Rough figures, taken from calculations and perturbed at random

| crystal | symmetry | system | functional | remark | result |
|---|---|---|---|---|---|
| 4H-SiC | - | P substituting for Si and a single O atom replacing C on neighbouring sites | approximate HSE06 | - | thermodynamic charge transition level (+3/+2) from the valence band 0.32 eV |
| diamond cubic Si | Fd-3m | Ga atom occupying a Si site paired with substitutional Sn on the Si sublattice | approximate HSE06 | Ga_Si–Sn_Si(+1) may not be converged | E(+1/0) − E_VBM 0.3 eV |
| baddeleyite-type HfO2 | - | Ca on Hf's site next to Ti on Hf's site | approximate HSE06 | the host may rearrange around Ca_Hf–Ti_Hf(+1); the host may rearrange around Ca_Hf–Ti_Hf(0) | transition level above valence band (+1/0) 0.41 eV |
| monoclinic ZrO2 | - | single Cl atom replacing O adjacent to Sr substituting for Zr | approximate HSE06 | - | transition level above valence band (-1/-2) 4.96 eV |